Estimates, from a fitted model

ML-estimated bulk modulus [gigapascals]:
MgAg<sub>3</sub>Te<sub>2</sub> = 50
Fe<sub>0.97</sub>Ni<sub>0.03</sub> = 156
BiBrF<sub>8</sub> (P-1) = 17.4
CaSnF<sub>6</sub> (Fm-3m) = 40.6
Ta<sub>5</sub>Co<sub>7</sub>P<sub>3</sub>O<sub>30</sub> = 137
YHO<sub>2</sub> (Pnma) = 103
MoSn<sub>2</sub> = 117
ZrMoMn = 169
Mn<sub>5</sub>Sr<sub>3</sub>O<sub>12</sub> = 127
Sr<sub>12</sub>Ba<sub>17</sub>O<sub>29</sub> = 81
MgH<sub>2</sub>WO<sub>5</sub> = 56
Zn<sub>0.8</sub>Mn<sub>0.2</sub>Se = 61
Au<sub>0.19</sub>Pd<sub>0.81</sub>Te<sub>2</sub> = 63
GdLuSbPd<sub>3</sub>Au<sub>2</sub> = 116
AlPd3 (Pm-3m) = 175
NaSr<sub>2</sub>As<sub>2</sub> = 40.1